Q: What does ML-r2SCAN+rVV10 with HSE06 band edges give for a CdF₂(110) (Fm-3m)/Ba₂ZnSb₂(110) (Ibam) stack, coincidence cell 2?
A: The Ev(CdF₂) - Ev(Ba₂ZnSb₂) is -5.2 eV.

Q: What does ML-r²SCAN give for Co₆Ni₃Ir [P2₁/m]?
A: The E_form is 0.0 eV atom⁻¹.

Q: What does ML-RPBE give for a (001) slab of Ti₃Zn₂ [I4/mmm]?
A: The RPBE ΔE_ads(*N) is -2.6 eV.

Q: What does ML-r2SCAN+rVV10 give for Ag2ZnSiTe4 [I-42m]?
A: The isotropic average of the lattice thermal conductivity tensor at 300 K without isotopic disorder (phonon Boltzmann equation, r2SCAN meta-GGA) is 1.2 W/(m·K).